Machine-learning estimates for known or invented materials (not calculations).

RuBa2H4 (space group Pnma, #62); ML-r²SCAN; ion-clamped dielectric constant 6.49
SnTaTh (space group P-62m, #189); ML-GGA-PBEsol; modulus of elasticity in shear 45.6 GPa